Machine-learning estimates for known or invented materials (not simulated directly).

YZrAl6 in P4/mmm by ML-r2SCAN => shear modulus G 74 GPa
Sc8PtSe4S3 in R-3m by ML-r2SCAN => predicted band gap 0.00 eV